The (11-22) surface plane of trigonal CsFeIrO₆ (P312, trigonal) was studied in ML-r²SCAN, where its ionization potential equals 5.41 eV.
Within ML-r²SCAN, the (111) surface plane of monoclinic BBi₃O₆ (P2/c, monoclinic) is found to have an ionization potential of 5.32 eV.
The (110) surface plane of tetragonal ZnGa₂S₄ (I-42d, tetragonal) was studied in ML-r²SCAN, where its ionization potential equals 6.59 eV.
Within ML-r²SCAN, the (100) surface plane of orthorhombic C₅H₉NO₂ (P2₁2₁2₁, orthorhombic) is found to have an ionization potential of 5.65 eV.
The (10-10) surface plane of hexagonal CdS (P6₃mc, hexagonal) was studied in ML-r²SCAN, where its ionization potential equals 6.14 eV.
The (20-1) surface plane of monoclinic Ge₂SiAs₃ (C2/m, monoclinic) was studied in ML-r2SCAN+rVV10, where its ionization potential equals 5.27 eV.
Within ML-r2SCAN+rVV10, the (100) surface plane of orthorhombic Li₂AuAs (Cmcm, orthorhombic) is found to have an ionization potential of 3.22 eV.
The (110) surface plane of tetragonal Cs₂CaSiTe₄ (I-42m, tetragonal) was studied in ML-r²SCAN, where its ionization potential equals 3.41 eV.
The (001) surface plane of orthorhombic AgHgSeF (Pmma, orthorhombic) was studied in ML-r²SCAN, where its ionization potential equals 5.73 eV.
Within ML-r2SCAN+rVV10, the (001) surface plane of tetragonal Be₂HfO₄ (I4/mmm, tetragonal) is found to have an ionization potential of 6.62 eV.
The (10-1) surface plane of monoclinic BaClF₅ (P2₁/m, monoclinic) was studied in ML-r²SCAN, where its ionization potential equals 7.84 eV.
Within ML-r²SCAN, the (1-21) surface plane of triclinic Na₈GeO₃N₂ (P1, triclinic) is found to have an ionization potential of 2.39 eV.
The (10-2) surface plane of monoclinic Na₂Li₂BiSb₃Se₈ (P2/m, monoclinic) was studied in ML-r2SCAN+rVV10, where its ionization potential equals 4.76 eV.
Within ML-PBEsol, the (0001) surface plane of rhombohedral Ba₂SnWO₆ (R-3, rhombohedral) is found to have an ionization potential of 3.89 eV.
The (10-14) surface plane of rhombohedral NaAlO₂ (R-3m, rhombohedral) was studied in ML-r2SCAN+rVV10, where its ionization potential equals 5.26 eV.
Within ML-r²SCAN, the (0001) surface of LuBO3 (P-62c) is found to have an ionization potential of 5.72 eV.
The (100) surface of K2Ca3Ga2Hg3Sb12 (C2/c) was studied in ML-r²SCAN, where its ionization potential equals 3.91 eV.
Within ML-r2SCAN+U, the (11-20) surface of InMoO3 (R3c) is found to have an ionization potential of 5.07 eV.
Within ML-r²SCAN, the (010) surface of RbTaO2F2 (Cmcm) is found to have an ionization potential of 5.04 eV.
The (103) surface plane of tetragonal Na₂Ca(HF₂)₄ (P4/nnc, tetragonal) was studied in ML-r²SCAN, where its ionization potential equals 8.83 eV.
The (010) surface plane of monoclinic Cs₈Li₉Hf₂Mg₃ZnAs₁₁ (Cc, monoclinic) was studied in ML-r2SCAN+rVV10, where its ionization potential equals 1.99 eV.
Within ML-r²SCAN, the (110) surface plane of monoclinic SrZnSi₂O₆ (C2/c, monoclinic) is found to have an ionization potential of 7.18 eV.
Within ML-r2SCAN+rVV10, the (0001) surface plane of trigonal ScSnSe₃ (P-31m, trigonal) is found to have an ionization potential of 5.93 eV.
Within ML-r2SCAN+rVV10, the (011) surface plane of orthorhombic CNSF₅ (Pnma, orthorhombic) is found to have an ionization potential of 8.96 eV.
Within ML-r²SCAN, the (01-12) surface of GaAsO4 (P3121) is found to have an ionization potential of 8.43 eV.
Within ML-r²SCAN, the (100) surface plane of orthorhombic ZnGeAs₂ (Pna2₁, orthorhombic) is found to have an ionization potential of 5.08 eV.
The (0001) surface plane of hexagonal LiUO₂ (P6₃/mmc, hexagonal) was studied in ML-r2SCAN+rVV10, where its ionization potential equals 1.64 eV.
Within ML-r2SCAN+U, the (021) surface plane of orthorhombic Ba₄GaNbO₈ (Cmmm, orthorhombic) is found to have an ionization potential of 3.68 eV.
Within ML-r²SCAN, the (010) surface of SrBaSi2O6 (Pmc21) is found to have an ionization potential of 5.60 eV.
Within ML-r2SCAN+rVV10, the (0001) surface plane of rhombohedral NiGeO₃ (R-3, rhombohedral) is found to have an ionization potential of 5.42 eV.
Within ML-r2SCAN+rVV10, the (103) surface of CrUSe4 (P2/m) is found to have an ionization potential of 5.43 eV.
Within ML-r2SCAN+U, the (100) surface plane of cubic MnSnF₆ (Fm-3m, cubic) is found to have an ionization potential of 7.84 eV.